Surrogate-model predictions

Within ML-HSE, zirconium at the aluminum position adjacent to arsenic at the nitrogen position in wurtzite aluminum nitride is found to have an E_bind for (As_N–Zr_Al) (q = +1) formed from As_N (q = 0) + Zr_Al (q = +1) (energy cost of separating the pair) of 0.13 eV. The zirconium vacancy adjacent to beryllium at the zirconium position in HZO (HfZrO₄) (space group Pc) (an ordered alloy) was studied in ML-predicted HSE (remark: shallow levels aren't counted), where its E(3−/4−) - E_VBM equals 2.04 eV. Within estimated HSE, Ba on Si's site next to interstitial O in α-quartz SiO2 (space group P3221) is found to have an E_bind for EF at the CBM (energy cost of separating the pair) of -1.44 eV. Within surrogate r²SCAN, W migration by the interstitial mechanism in ZrO2 (space group P42/nmc) (tetragonal, charge +4) is found to have a migration barrier of 2.4 eV. Within ML-estimated HSE, a substitutional tellurium atom adjacent to a substitutional oxygen atom in cubic diamond (carbon) is found to have an E_bind for EF at midgap (energy cost of separating the pair) of 4.62 eV. Within estimated HSE, a nitrogen interstitial defect adjacent to cadmium at the lanthanum position in hexagonal lanthanum oxide (space group P3̄m1) (remark: shallow levels aren't counted) is found to have an E(2−/4−) - E_VBM of 5.09 eV. Tantalum at the zinc position adjacent to fluorine at the oxygen position in wurtzite zinc oxide (space group P6₃mc) was studied in surrogate HSE (remark: shallow levels aren't counted), where its E(4+/3+) - E_VBM equals 1.4 eV. Within ML-predicted HSE, Na on Hf's site next to Sc on Hf's site in monoclinic HfO2 (space group P21/c) (remark: shallow levels aren't counted) is found to have an E(0/−) - E_VBM of 0.88 eV. Within ML-predicted HSE, a chlorine interstitial defect adjacent to lanthanum at the titanium position in anatase (titanium dioxide) is found to have an E_bind for EF at midgap (energy cost of separating the pair) of 0.43 eV. O on N's site next to interstitial Li in h-BN (space group P63/mmc) was studied in ML-estimated HSE, where its E_bind for (O_N–Liᵢ) (q = +2) formed from O_N (q = +1) + Liᵢ (q = +1) (energy cost of separating the pair) equals -2.05 eV. Zn migration by the vacancy mechanism in Ga2O3 (space group C2/m) (β-phase, on Ga's site, paired with a vacancy of Ga, charge -3) was studied in surrogate r²SCAN, where its migration barrier equals 2.08 eV. Within ML-estimated r²SCAN, Si migration by the vacancy mechanism in GaP (space group F-43m) (zinc-blende, on P's site, paired with a vacancy of P, charge 0) is found to have a migration barrier of 2.73 eV. Within estimated HSE, zinc at the gallium position adjacent to lanthanum at the gallium position in wurtzite gallium nitride is found to have an E_bind for (La_Ga–Zn_Ga) (q = +1) formed from La_Ga (q = +1) + Zn_Ga (q = 0) (energy cost of separating the pair) of 0.49 eV. A copper interstitial defect adjacent to tungsten at the indium position in bixbyite indium oxide was studied in ML-predicted HSE, where its E_bind for EF at the CBM (energy cost of separating the pair) equals -0.13 eV. Within ML-r²SCAN, migration of the aluminum interstitial in zircon-type hafnium silicate (1- charge state) is found to have a migration barrier of 1.01 eV. A substitutional tellurium atom adjacent to a substitutional magnesium atom in diamond cubic silicon was studied in ML-HSE, where its E_bind for EF at the CBM (energy cost of separating the pair) equals 1.86 eV. Within estimated HSE, a beryllium interstitial defect adjacent to tantalum at the germanium position in α-quartz germanium dioxide (space group P3₁21) (remark: shallow levels aren't counted) is found to have an E(3+/+) - E_VBM of 3.61 eV. Within surrogate HSE, a potassium interstitial defect adjacent to oxygen at the nitrogen position in β-silicon nitride (space group P6₃/m) is found to have an E_bind for (O_N–Kᵢ) (q = +2) formed from O_N (q = +1) + Kᵢ (q = +1) (energy cost of separating the pair) of -0.63 eV. Within surrogate HSE, Hf on Mg's site next to Sc on Mg's site in MgO (space group Fm-3m) is found to have an E_bind for neutral defects (energy cost of separating the pair) of 0.6 eV. Within ML-estimated HSE, As on Sn's site next to Zn on Sn's site in rutile SnO2 (space group P42/mnm) is found to have an E_bind for (As_Sn–Zn_Sn) (q = 0) formed from As_Sn (q = +1) + Zn_Sn (q = -1) (energy cost of separating the pair) of 0.93 eV. Within ML-HSE, migration of the manganese interstitial in zinc-blende boron arsenide (1+ charge state) is found to have a migration barrier of 1.91 eV. Within ML-predicted HSE, the aluminum vacancy adjacent to iron at the aluminum position in α-alumina (space group R3̄c) (remark: shallow levels aren't counted) is found to have an E(+/0) - E_VBM of 0.97 eV. Within ML-predicted HSE, Pd migration by the interstitial mechanism in CdTe (space group F-43m) (zinc-blende, charge +1) is found to have a migration barrier of 0.36 eV. Migration of the lanthanum interstitial in zinc-blende gallium antimonide (3+ charge state) was studied in surrogate HSE, where its migration barrier equals 1.44 eV. Within ML-estimated HSE, Bi on C's site next to interstitial O in 3C-SiC (space group F-43m) is found to have an E_bind for (Bi_C–Oᵢ) (q = 0) formed from Bi_C (q = 0) + Oᵢ (q = 0) (energy cost of separating the pair) of 0.14 eV. Within ML-HSE, a zinc antisite on the oxygen site adjacent to boron at the indium position in IGZO (InGaZnO₄) (space group P2/m) (an ordered alloy) is found to have an E_bind for (B_In–Zn_O) (q = 0) formed from B_In (q = 0) + Zn_O (q = 0) (energy cost of separating the pair) of 1.71 eV. Within ML-HSE, Hf on Zn's site next to interstitial O in zinc-blende ZnS (space group F-43m) is found to have an E_bind for (Hf_Zn–Oᵢ) (q = -1) formed from Hf_Zn (q = +1) + Oᵢ (q = -2) (energy cost of separating the pair) of 1.43 eV. A manganese interstitial defect adjacent to lanthanum at the molybdenum position in 2H-molybdenum disulfide was studied in ML-HSE, where its E_bind for neutral defects (energy cost of separating the pair) equals 1.76 eV. Interstitial Cr next to interstitial H in zinc-blende InP (space group F-43m) was studied in surrogate HSE (remark: shallow levels aren't counted), where its E(+/0) - E_VBM equals 1.28 eV. Diffusion of the P_Y-V_Y complex in rhombohedral yttrium oxyfluoride (1- charge state) was studied in ML-HSE, where its migration barrier equals 3.13 eV. Within surrogate r²SCAN, migration of the rhenium interstitial in bixbyite scandium oxide (2+ charge state) is found to have a migration barrier of 2.38 eV. Cu on La's site next to P on Al's site in rhombohedral LaAlO3 (space group R-3c) was studied in ML-estimated HSE, where its E_bind for (Cu_La–P_Al) (q = -2) formed from Cu_La (q = -2) + P_Al (q = 0) (energy cost of separating the pair) equals 0.6 eV.